Machine-learning estimates, not calculations

monoclinic hafnium dioxide (P21/c), In diffusing interstitially, +3 charge state
functional: surrogate HSE06
migration barrier: 2.53 eV

diamond cubic Si (Fd-3m), Re on Si's site next to Te on Si's site
functional: ML-estimated HSE06
complex binding energy (energy cost of separating the pair) for E_F at the VBM: -0.63 eV